crystal	symmetry	system	theory	remark	result
cubic Si(100) with a cubic MgSe(100) overlayer, fit 3	-	-	ML-r²SCAN+rVV10 with HSE06 band edges	-	valence band offset (MgSe relative to Si) -1.59 eV
cubic Sc₄TaAl₃	#229	-	ML-r²SCAN	-	bulk elastic modulus 90 GPa
Ir(111)/h-BN monolayer contact	-	-	ML-r²SCAN+rVV10	-	ideal work of separation (unrelaxed) 0.44 J/m^2
GaP0.3125Sb0.6875/In0.875Ga0.125As0.875P0.125 on InP(001)	-	-	ML-HSE06 + spin-orbit coupling	this method failed a lab check	conduction band offset (In₀.₈₇₅Ga₀.₁₂₅As₀.₈₇₅P₀.₁₂₅ relative to GaP₀.₃₁₂₅Sb₀.₆₈₇₅) -0.79 eV
hexagonal CaO	#186	O vacancy migration, ion charge: -2, path: the easiest	ML-HSE06 on a learned potential's paths	-	migration barrier 1.23 eV
trigonal Ta₆Al₂CoAgS₁₄	#164	-	ML-r²SCAN	-	shear modulus of elasticity 35.5 GPa
cubic Ca₆PbO₈	#225	Pbᵢ defect	ML-DD-RSH-CAM	further charges may be stable	(0/−) charge transition level above the VBM 4.76 eV
interface of InAs with InAlSb (37.5% In) on Al₀.₈₁₂₅Ga₀.₁₈₇₅Sb(001)	-	-	ML-HSE06 + spin-orbit coupling	this method failed a lab check	valence band offset (InAs relative to In₀.₃₇₅Al₀.₆₂₅Sb) -0.40 eV
MgMoO4	P2/c	Mg migration by the vacancy mechanism, charge: 2, path: the easiest	ML-r²SCAN+U on a learned potential's paths	-	migration barrier 1.62 eV
C6H8O4	P1	-	ML-HSE	-	estimated band gap E_g 5.87 eV
tetragonal Mg₂Zn₁₈CdIn₃	#115	(112) facet	ML-RPBE	-	RPBE-calculated hydrogen adsorption energy ΔE_H* 0.24 eV
tetragonal YAsO₄	#109	-	ML-r²SCAN+U	-	m_h* 2.27 m₀
hexagonal Pd₂Si(101̄0)/SnSe(100) (Pnma), fit 2	-	-	ML-r²SCAN+rVV10	this method failed a lab check	work of interfacial separation 1.09 J/m^2
SrZrO3/La0.5Y0.5ScO3 on SrSnO3(001)	-	-	an ML model of a dielectric-dependent hybrid + spin-orbit coupling	this method failed a lab check	conduction band offset (La₀.₅Y₀.₅ScO₃ relative to SrZrO₃) 0.89 eV
orthorhombic FrCuZrO₃	#63	-	ML-r²SCAN	-	CBM effective mass 0.96 m₀
Sr₀.₃₉W₀.₃₈Sn₀.₂₃O₁.₉₉ glass	-	-	ML-r²SCAN+rVV10	a learned potential made the glass	density ρ 5.75 g/cm³
PtSO3	P21/m	-	ML-r²SCAN+rVV10	-	bulk elastic modulus 34.6 GPa
cubic ZnSe(110) with a cubic SnTe(100) overlayer	-	-	ML-r²SCAN+rVV10 with HSE06 band edges	-	valence band offset (SnTe relative to ZnSe) 1.61 eV
Ba3PuHg7Pd5	I4/mmm	-	ML-r²SCAN, quasi-harmonic to first order	-	average linear CTE at 300 K (r2SCAN) 19.4 ×10⁻⁶ K⁻¹
orthorhombic Pd₆Be₇	#71	-	ML-GGA-PBEsol	-	room-temperature resistivity 8.9 μΩ-cm
trigonal Pb₂SiS₆	#162	-	ML-HSE	-	estimated band gap E_g 0.79 eV
hexagonal Re(0001)/monoclinic Sb₂AsS₂(201̄) contact	-	-	ML-r²SCAN+rVV10 with HSE06 band edges	this method failed a lab check	electron barrier height 0.37 eV
interface of AlInAs (12.5% Al) with GaAsSb (31.25% Sb) on GaAs(001)	-	-	ML-HSE06 + spin-orbit coupling	this method failed a lab check	conduction band offset (GaAs₀.₆₈₇₅Sb₀.₃₁₂₅ relative to Al₀.₁₂₅In₀.₈₇₅As) 0.48 eV
monoclinic Ni₂WO₅	#9	-	ML-r²SCAN	-	ε_s 18.1